A fitted model's guesses for materials that may not exist (not calculations):

## Ta(110) on B-ended HfB2(0001) (aluminium diboride structure)
ML-r2SCAN+rVV10 results
remark: this method failed a lab check
Wad (capped at 2γ_metal): 5.9 J m-2

## Ag3Sn(100)/AgAuF4(100) interface
ML-r2SCAN+rVV10 results
interfacial dipole shift: -1.93 eV